Surrogate-model predictions for possibly hypothetical materials (not simulated directly).

With ML-DFT-r2SCAN, we obtain for non-crystalline InNi (atomic ratio In:Ni = 53:47) (remark: a learned potential made the glass) a density of 8.27 g/cm³.
Calculations on Pb–Zr–Si–O glass (32.2 at.% Pb, 6.6 at.% Zr, 5.3 at.% Si and 55.9 at.% O) with ML-r²SCAN+rVV10 (remark: a learned potential made the glass) yield a density of 7.25 g/cm³.
Calculations on Si–B–Al–Ti–O glass (23.1 at.% Si, 6.3 at.% B, 3.9 at.% Al, 1.8 at.% Ti and 65 at.% O) with ML-r²SCAN+rVV10 (remark: a learned potential made the glass) yield a density of 2.25 g/cm³.
With ML-r²SCAN+rVV10, we obtain for Si–Mg–O–N glass (23.3 at.% Si, 19.8 at.% Mg, 38.1 at.% O and 18.8 at.% N) (remark: a learned potential made the glass) a density of 2.86 g/cm³.
With ML-r²SCAN+rVV10, we obtain for Al–Hf–Si–O–N glass (19.4 at.% Al, 16.9 at.% Hf, 5 at.% Si, 30.5 at.% O and 28.2 at.% N) (remark: a learned potential made the glass) a density of 6.39 g/cm³.
With ML-r²SCAN+rVV10, we obtain for AsTeSe glass (atomic ratio As:Te:Se = 7:4:89) (remark: a learned potential made the glass) a density of 4.29 g/cm³.
Calculations on GeSbTeS glass (atomic ratio Ge:Sb:Te:S = 16:5:29:50) with ML-r²SCAN+rVV10 (remark: a learned potential made the glass) yield a density of 3.88 g/cm³.
Calculations on MoZrBN glass (atomic ratio Mo:Zr:B:N = 68:6:20:6) with ML-DFT-r2SCAN (remark: a learned potential made the glass) yield a density of 8.89 g/cm³.
With ML-r²SCAN+rVV10, we obtain for amorphous Zr39Co34Al27 oxide (remark: a learned potential made the glass) a density of 4.92 g/cm³.
With ML-DFT-r2SCAN, we obtain for amorphous Mo69P31 (remark: a learned potential made the glass) a density of 8.44 g/cm³.
With ML-DFT-r2SCAN, we obtain for YBP glass (atomic ratio Y:B:P = 27:18:55) (remark: a learned potential made the glass) a density of 4.09 g/cm³.
Calculations on GeSiTe glass (atomic ratio Ge:Si:Te = 16:26:58) with ML-r²SCAN+rVV10 (remark: a learned potential made the glass) yield a density of 4.60 g/cm³.
Calculations on SnSe glass (atomic ratio Sn:Se = 16:84) with ML-r²SCAN+rVV10 (remark: a learned potential made the glass) yield a density of 4.53 g/cm³.
Calculations on Mg–Hf–O glass (31.6 at.% Mg, 12.3 at.% Hf and 56.1 at.% O) with ML-r²SCAN+rVV10 (remark: a learned potential made the glass) yield a density of 5.43 g/cm³.
Calculations on Co70P15B15 glass with ML-DFT-r2SCAN (remark: a learned potential made the glass) yield a density of 7.86 g/cm³.
With ML-r²SCAN+rVV10, we obtain for Al–Ca–O–N glass (41.5 at.% Al, 6.2 at.% Ca, 19.9 at.% O and 32.4 at.% N) (remark: a learned potential made the glass) a density of 3.02 g/cm³.
Calculations on non-crystalline FeZrB (atomic ratio Fe:Zr:B = 81:9:10) with ML-DFT-r2SCAN (remark: a learned potential made the glass) yield a density of 7.40 g/cm³.
With ML-DFT-r2SCAN, we obtain for non-crystalline WZr (atomic ratio W:Zr = 56:44) (remark: a learned potential made the glass) a density of 12.42 g/cm³.
Calculations on non-crystalline BaAs (atomic ratio Ba:As = 66:34) with ML-r²SCAN+rVV10 (remark: a learned potential made the glass) yield a density of 5.00 g/cm³.
Calculations on SiTeS glass (atomic ratio Si:Te:S = 43:18:39) with ML-r²SCAN+rVV10 (remark: a learned potential made the glass) yield a density of 2.69 g/cm³.
With ML-r²SCAN+rVV10, we obtain for PbAsSe glass (atomic ratio Pb:As:Se = 6:29:65) (remark: a learned potential made the glass) a density of 4.66 g/cm³.
Calculations on W–Al–Si–O glass (15.8 at.% W, 10.4 at.% Al, 3.6 at.% Si and 70.2 at.% O) with ML-r²SCAN+rVV10 (remark: a learned potential made the glass) yield a density of 4.56 g/cm³.
Calculations on amorphous La10Se79S11 with ML-r²SCAN+rVV10 (remark: a learned potential made the glass) yield a density of 4.37 g/cm³.
With ML-r²SCAN+rVV10, we obtain for amorphous Ge20Se55Te25 (remark: a learned potential made the glass) a density of 4.60 g/cm³.